Estimates for ideal, clean interfaces

Calculations on Al(001) on Ta2O5(111) (B-type pentoxide structure) with estimated r²SCAN+rVV10 (remark: this method failed a lab check: a work of adhesion's change between two substrates) yield a separation work of 0.97 J/m2.
With estimated r²SCAN+rVV10, we obtain for P$\bar{6}$m2 NbN (10$\bar{1}$0) grown on Fm$\bar{3}$m ThN (111) an ideal work of separation (W$_{sep}$) of 3.39 J/m2.
Calculations on P$\bar{3}$m1 Ta$_{2}$C (0001) grown on P6$_{3}$/mmc TaS$_{2}$ (0001) with estimated r²SCAN+rVV10 yield an ideal work of separation (W$_{sep}$) of 2.84 J/m2.
Calculations on Pnma Sb$_{2}$Se$_{3}$ (100) grown on P4/nmm BiOCl (001) with estimated r²SCAN+rVV10 yield an ideal work of separation (W$_{sep}$) of 0.22 J/m2.
Calculations on Cmcm NiB(111) on Fd-3m Si(111) with estimated r²SCAN+rVV10 (remark: this method failed a lab check: work of separation) yield an ideal work of separation (W$_{sep}$) of 2.51 J/m2.
With estimated r²SCAN+rVV10, we obtain for P6/mmm YSi$_{2}$ (11$\bar{2}$0) grown on R$\bar{3}$m RbSmO$_{2}$ (0001) (remark: this method failed a lab check: work of separation) an ideal work of separation (W$_{sep}$) of 0.34 J/m2.
Calculations on Pnma NiGe (101) grown on Fm$\bar{3}$m Ir$_{2}$P (111) with estimated r²SCAN+rVV10 yield an ideal work of separation (W$_{sep}$) of 3.3 J/m2.
With estimated r²SCAN+rVV10, we obtain for P63/mmc Er(10-11) on Fm-3m DyH2(110) an ideal work of separation (W$_{sep}$) of 1.77 J/m2.
Calculations on Fm$\bar{3}$m HfB$_{12}$ (110) grown on C2/c Ta$_{6}$S (100) with estimated r²SCAN+rVV10 yield an ideal work of separation (W$_{sep}$) of 4.47 J/m2.
With estimated r²SCAN+rVV10, we obtain for P63/mmc AuSn(10-11) on Pm-3m ZrRu(100) an ideal work of separation (W$_{sep}$) of 3.27 J/m2.
Calculations on R$\bar{3}$m SnSb$_{2}$Te$_{4}$ (0001) grown on Fm$\bar{3}$m MgS (100) with estimated r²SCAN+rVV10 yield an ideal work of separation (W$_{sep}$) of 0.3 J/m2.
Calculations on F-43m BP(110) on Pnma CaZrO3(100) with estimated r²SCAN+rVV10 yield an ideal work of separation (W$_{sep}$) of 1.78 J/m2.
Calculations on Pb (111) in contact with fluorite-structured ThO$_{2}$ (110) with estimated r²SCAN+rVV10 (remark: this method failed a lab check: a work of adhesion's change between two substrates) yield a separation work of 0.58 J/m2.
With estimated r²SCAN+rVV10, we obtain for Pm$\bar{3}$m Ni$_{3}$Ge (110) grown on Fm$\bar{3}$m CaO (100) (remark: this method failed a lab check: work of separation) an ideal work of separation (W$_{sep}$) of 1.99 J/m2.